Machine-learning estimates, not calculations

Task: estimate the estimated r2SCAN+rVV10 result for I4/mmm Pt2Si(101) on Fm-3m Co2FeSi(111).
Answer: separation work 4.63 J m⁻²

Task: estimate the estimated r2SCAN+rVV10 result for a film of delafossite PtCoO2 (0001) on cubic HfO2 (111) (remark: this method failed a lab check: work of separation).
Answer: separation work 2.36 J m⁻²

Q: What does estimated r2SCAN+rVV10 give for a film of orthorhombic Ag2BaSnSe4 (010) on hexagonal LaSeF (0001)?
A: The separation work is 0.64 J m⁻².

Task: estimate the estimated r2SCAN+rVV10 result for orthorhombic perovskite-structured CaTiO3 (001) with an Au (001) overlayer (remark: this method failed a lab check: a work of adhesion's change between two substrates).
Answer: ideal work of separation (W_sep) 0.77 J m⁻²

Q: What does estimated r2SCAN+rVV10 give for I-4 Cu2ZnGeTe4(001) on R-3m CuGaO2(01-12)?
A: The separation work is 0.64 J m⁻².

Task: estimate the estimated r2SCAN+rVV10 result for Fm-3m Mg2Sn(111) on P63/mmc BaNiO3(10-10).
Answer: separation work 1.51 J m⁻²

Q: What does estimated r2SCAN+rVV10 give for a film of trigonal IrGe4 (0001) on trigonal Ti2O (01-11)?
A: The separation work is 3.21 J m⁻².

Q: What does estimated r2SCAN+rVV10 give for Pm-3m ThRh3(111) on Fd-3m CoAl2O4(111) (remark: this method failed a lab check: work of separation)?
A: The separation work is 2.47 J m⁻².

Q: What does estimated r2SCAN+rVV10 give for a film of tetragonal MoO2 (100) on monoclinic Pd5B2 (201)?
A: The separation work is 1.46 J m⁻².

Q: What does estimated r2SCAN+rVV10 give for Pm-3m YB6(110) on I4/mmm In(110)?
A: The separation work is 1.5 J m⁻².

Task: estimate the estimated r2SCAN+rVV10 result for a film of fcc Rh (110) on cubic C (111) (remark: this method failed a lab check: work of separation).
Answer: separation work 4.69 J m⁻²

Task: estimate the estimated r2SCAN+rVV10 result for P63/mmc Nb4AlC3(0001) on Pmmn RuB2(100).
Answer: separation work 4.71 J m⁻²